Estimated by a model fitted to DFT

Crystal	Method	Remark	Interface separation energy [J/m2]
P63/mmc Lu(10-11)/P6/mmm TiB2(10-11) interface	surrogate r2SCAN+rVV10	-	3.41
P63/mmc Tm(0001)/P-3m1 PtS2(0001) interface	surrogate r2SCAN+rVV10	this method failed a lab check: work of separation	3.21
P63/mmc Zr(10-11)/Fm-3m Cu(110) interface	surrogate r2SCAN+rVV10	-	3.54
P6422 TaSi2(0001) on Pm-3m CsAu(110)	surrogate r2SCAN+rVV10	this method failed a lab check: work of separation	1.14
Pm-3n V3Sb(100) on Pm-3m LaCd(100)	surrogate r2SCAN+rVV10	-	2.51
Pnma Sb2Se3(100)/P4/nmm SrTiN2(001) interface	surrogate r2SCAN+rVV10	-	0.48
Cmcm SnSe(010)/Fm-3m CaF2(110) interface	surrogate r2SCAN+rVV10	-	0.38
Im-3m Na(110)/P63mc ZnO(11-20) interface	surrogate r2SCAN+rVV10	this method failed a lab check: work of separation	0.96
P-31m Ta2N(11-2-1)/I4/mmm TiAl3(101) interface	surrogate r2SCAN+rVV10	-	3.72
I-42d AgInS2(110)/I-42d CdSnP2(110) interface	surrogate r2SCAN+rVV10	-	1.3
Pm-3m NbO(100)/I4/mcm Hf2Ge(101) interface	surrogate r2SCAN+rVV10	-	3.12
Fm-3m CoSi2(110)/Fm-3m ZrO2(110) interface	surrogate r2SCAN+rVV10	this method failed a lab check: work of separation	1.75
Im-3m Mo(100)/R-3m B(01-12) interface	surrogate r2SCAN+rVV10	this method failed a lab check: work of separation	4.88
R-3m PdCoO2(01-15)/P63/mmc V2AlC(0001) interface	surrogate r2SCAN+rVV10	-	4.72
P63/mmc Lu(10-11)/P21/c LaVO4(010) interface	surrogate r2SCAN+rVV10	this method failed a lab check: work of separation	2.56
R-3m La2GeI2(0001)/P-3m1 AgScSe2(0001) interface	surrogate r2SCAN+rVV10	-	0.46
Cmcm ZrGe2(010)/I4/mmm La2BiO2(101) interface	surrogate r2SCAN+rVV10	-	1.78
I4/m Zr5Te4(110) on Pnma Ir2Si(100)	surrogate r2SCAN+rVV10	-	2.77
P42/nmc HfO2(001) on C2221 Y3TaO7(010)	surrogate r2SCAN+rVV10	-	1.9
P-3m1 Co2AlSi2(11-20) on P21/c Pt5Se4(001)	surrogate r2SCAN+rVV10	-	2.33
P63/mmc Nb2AlC(0001)/Pm-3m VIr3(100) interface	surrogate r2SCAN+rVV10	-	6.5
Fd-3m Ge(110)/P4/nmm LaCuOSe(100) interface	surrogate r2SCAN+rVV10	-	0.98
P21/m ZrTe3(001)/I4/mmm WSi2(001) interface	surrogate r2SCAN+rVV10	-	0.91
P21/m Ta2Se3(10-1)/Fm-3m Rb2Se(110) interface	surrogate r2SCAN+rVV10	this method failed a lab check: work of separation	0.41